Throughout this document, values are a machine-learned model's estimates of what the named functional would produce, not calculations or measurements. Some random noise has been added.

With ML-estimated r2SCAN, the bulk-to-interface segregation energy for the TaN/Si(111) heterointerface hosting the vanadium interstitial (remark: an idealized interface) is about -1.9 eV.
Using ML-estimated r2SCAN, we find that the energy of segregation (dopant at the optimal interface site minus dopant in the semiconductor) for the H_i defect at the interface of Cd on Si(001) (remark: an idealized interface) is -1.3 eV.
Note on one Zn atom in an interstitial position at the Ge(111) face beneath a layer of Tl (remark: an idealized interface): interfacial dopant segregation energy with ML-estimated r2SCAN is about -1.9 eV.
We report the ML-estimated r2SCAN segregation energy (minimum dopant energy over interface sites minus its energy within the semiconductor) for one P atom in place of a host Si atom located at the SiGe(001)/ZrGe2 boundary (remark: an idealized interface) as -0.5 eV.
Q: What is the ML-estimated r2SCAN bulk-to-interface transfer energy (dopant energy at the best interface site minus that in the semiconductor) for an extra Fe atom between lattice sites where PdH (relaxed from COD 1539199) meets Ge(110) (remark: an idealized interface)? A: -1.83 eV.
The predicted interfacial dopant segregation energy for interstitial Mn at the plane of contact between Ti2Pd and Ge(110) (remark: an idealized interface), using ML-estimated r2SCAN, is -3.2 eV.
As for an interstitial Pd atom located at the Si(001)/Ca boundary (remark: an idealized interface), the best-site segregation energy (interface minus semiconductor interior) with ML-estimated r2SCAN comes out at -1.9 eV.
